- (010) monoclinic LiSn₂As₃ surface in Cc, #9: an ML model of the study of adsorption in HSE06 (starting from r²SCAN+rVV10's structures) HCOO adsorption energy (HSE06) -1.24 eV